Surrogate-model predictions

crystal & space group & system & method & remark & result \\
\hline
4H-SiC & - & In-Cl pair (In$_{Si}$–Cl$_{Si}$) & ML-HSE06 hybrid DFT & shallow levels aren't counted & transition level above valence band (0/-1) 2.53 eV \\
sapphire (Al$_2$O$_3$) & - & Ti-Nb pair (Ti$_{Al}$–Nb$_{Al}$) & ML-predicted HSE06 hybrid DFT & shallow levels aren't counted & transition level above valence band (+2/+1) 3.5 eV \\
gallium nitride GaN & - & vacancy-Mg pair (V$_{Ga}$–Mg$_{Ga}$) & estimated HSE06 hybrid DFT & shallow levels aren't counted & transition level above valence band (-1/-2) 1.76 eV \\
HfZrO4 & Pc & Ti on Zr's site next to W on Zr's site, an ordered alloy & ML-predicted HSE06 hybrid DFT & shallow levels aren't counted & transition level above valence band (-2/-4) 5.15 eV \\
Si & - & Cr-Pt pair (Cr$_{i}$–Pt$_{Si}$) & estimated HSE06 hybrid DFT & shallow levels aren't counted & transition level above valence band (+1/0) 0.36 eV \\
hexagonal La$_2$O$_3$ & P$\bar{3}$m1 & Cl-Nb pair (Cl$_{i}$–Nb$_{La}$) & ML-estimated HSE06 hybrid DFT & shallow levels aren't counted & transition level above valence band (-2/-3) 5.15 eV \\
zinc blende SiGe & - & W-As pair (W$_{Si}$–As$_{Si}$), long-range-ordered alloy & ML-predicted HSE06 hybrid DFT & shallow levels aren't counted & transition level above valence band (+1/0) 0.85 eV \\
baddeleyite-type HfO$_2$ & - & Na-N pair (Na$_{i}$–N$_{O}$) & estimated HSE06 hybrid DFT & shallow levels aren't counted & transition level above valence band (+3/0) 1.46 eV \\
c-In$_2$O$_3$ & - & Mo-Al pair (Mo$_{In}$–Al$_{In}$) & estimated HSE06 hybrid DFT & shallow levels aren't counted & transition level above valence band (+2/+1) 2.43 eV \\
CuAu-I ordered InGaAs2 & P-4m2 & interstitial Cu next to interstitial Li, an ordered alloy & surrogate HSE06 hybrid DFT & shallow levels aren't counted & transition level above valence band (+2/0) 0.59 eV \\
sinoite (Si$_2$N$_2$O) & - & Na-Cl pair (Na$_{i}$–Cl$_{N}$) & estimated HSE06 hybrid DFT & shallow levels aren't counted & transition level above valence band (-1/-3) 6.58 eV \\
β-Ga$_2$O$_3$ & C2/m & Nb-Fe pair (Nb$_{Ga}$–Fe$_{Ga}$) & ML-estimated HSE06 hybrid DFT & shallow levels aren't counted & transition level above valence band (+1/0) 3.47 eV \\
quartz (SiO$_2$) & P3$_2$21 & vacancy-Sc pair (V$_{Si}$–Sc$_{Si}$) & surrogate HSE06 hybrid DFT & shallow levels aren't counted & transition level above valence band (0/-1) 2.13 eV \\
C & Fd$\bar{3}$m & Ni-S pair (Ni$_{i}$–S$_{C}$) & ML-estimated HSE06 hybrid DFT & shallow levels aren't counted & transition level above valence band (0/-1) 4.52 eV \\
Ge & - & K-Pt pair (K$_{i}$–Pt$_{Ge}$) & estimated HSE06 hybrid DFT & shallow levels aren't counted & transition level above valence band (0/-1) 0.45 eV \\
m-ZrO$_2$ & - & Cl-Ba pair (Cl$_{O}$–Ba$_{Zr}$) & ML-predicted HSE06 hybrid DFT & shallow levels aren't counted & transition level above valence band (+1/-1) 1.47 eV \\
aluminum nitride AlN & - & K-P pair (K$_{i}$–P$_{Al}$) & ML-estimated HSE06 hybrid DFT & shallow levels aren't counted & transition level above valence band (+3/+1) 3.07 eV \\
zinc selenide ZnSe & - & Mn-N pair (Mn$_{i}$–N$_{Se}$) & estimated HSE06 hybrid DFT & shallow levels aren't counted & transition level above valence band (+2/+1) 0.48 eV \\
BN & F-43m & Mg on B's site next to interstitial Na & estimated HSE06 hybrid DFT & shallow levels aren't counted & transition level above valence band (+1/0) 0.19 eV \\
rhombohedral LaAlO$_3$ & R$\bar{3}$c & Cu-As pair (Cu$_{La}$–As$_{La}$) & ML-HSE06 hybrid DFT & shallow levels aren't counted & transition level above valence band (-4/-6) 5.24 eV \\
indium gallium zinc oxide InGaZnO$_4$ & P2/m & Mg-Ca pair (Mg$_{Ga}$–Ca$_{Zn}$), long-range-ordered alloy & surrogate HSE06 hybrid DFT & shallow levels aren't counted & transition level above valence band (0/-1) 0.53 eV \\
beta-Si$_3$N$_4$ & P6$_3$/m & Y-C pair (Y$_{Si}$–C$_{Si}$) & ML-predicted HSE06 hybrid DFT & shallow levels aren't counted & transition level above valence band (0/-1) 1.41 eV \\
alpha-quartz GeO2 & P3121 & Mn on Ge's site next to interstitial Mn & ML-HSE06 hybrid DFT & shallow levels aren't counted & transition level above valence band (+3/+2) 0.35 eV \\